# Output of a DFT surrogate for real and hypothetical materials (not first-principles results)

When Ca5Y3Sc12Ru4O34 (Ima2) is calculated with ML-r²SCAN, the shear modulus is 72 GPa.

We ran ML-r²SCAN on Nb7Si5As6Se (P-4m2) and found that its shear modulus is 101 GPa.

When InSbSeO2 (P21/m) is calculated with ML-r²SCAN+rVV10, the shear modulus is 22.8 GPa.

We ran ML-r²SCAN on NAu3Ge2 (P-62m, #189) and found that its shear modulus is 23.0 GPa.

We ran ML-r²SCAN on PdNiY3 (R3, #146) and found that its shear modulus is 12.5 GPa.

We ran ML-r²SCAN on Fe12Co5Pt3 (Pbam) and found that its shear modulus is 79 GPa.

We ran ML-r²SCAN on Ir5ZrY4 (P4/mmm, #123) and found that its shear modulus is 47.7 GPa.

We ran ML-r²SCAN+rVV10 on P7AgGe8Te20 (P-1) and found that its shear modulus is 15.0 GPa.